Estimates for ideal, clean interfaces

According to ML-predicted r2SCAN+rVV10, hexagonal BN(0001) on orthorhombic InVO$_4$(010) has a separation work of 0.34 J m-2.
At the ML-predicted r2SCAN+rVV10 level, monoclinic Ni$_3$Sn$_4$(001) on tetragonal Cu$_2$CdSiTe$_4$(001) (remark: this method failed a lab check: work of separation) shows a separation work of 0.93 J m-2.
According to ML-predicted r2SCAN+rVV10, cubic Ir(111) on hexagonal Be(0001) has a separation work of 5.24 J m-2.
At the ML-predicted r2SCAN+rVV10 level, Fm-3m Co2MnSn(100) on I-4 Cu2ZnGeTe4(001) (remark: this method failed a lab check: work of separation) shows a separation work of 2.45 J m-2.
At the ML-predicted r2SCAN+rVV10 level, cubic TaIr$_3$(111) on orthorhombic PtF$_4$(010) (remark: this method failed a lab check: work of separation) shows a separation work of 3.34 J m-2.
According to ML-predicted r2SCAN+rVV10, tetragonal CuAlS$_2$(101) on trigonal Se(10$\bar{1}$0) has a separation work of 0.39 J m-2.
According to ML-predicted r2SCAN+rVV10, hexagonal Be(0001) on cubic Si(110) (remark: this method failed a lab check: work of separation) has a separation work of 2.32 J m-2.
At the ML-predicted r2SCAN+rVV10 level, AlB2-type YSi$_2$(10$\bar{1}$0) on cubic TiN(100) shows a separation work of 1.34 J m-2.
At the ML-predicted r2SCAN+rVV10 level, L12 Ni$_3$Si(110) on trigonal SrMg$_2$N$_2$(10$\bar{1}$1) (remark: this method failed a lab check: work of separation) shows a separation work of 1.95 J m-2.
At the ML-predicted r2SCAN+rVV10 level, cubic ScAl$_3$(110) on tetragonal HfO$_2$(100) (remark: this method failed a lab check: work of separation) shows a separation work of 1.6 J m-2.
According to ML-predicted r2SCAN+rVV10, Ni(001) on OsB2(110) (ruthenium diboride structure) (remark: this method has passed no lab check, and failed one on pairs that react) has an ideal work of separation (W$_{sep}$) of 4.26 J m-2.
According to ML-predicted r2SCAN+rVV10, the interface between Al(001) and B-terminated aluminium diboride-structured MgB$_2$(0001) (remark: this method has passed no lab check, and failed one on pairs that react) has an ideal work of separation (W$_{sep}$) of 4.03 J m-2.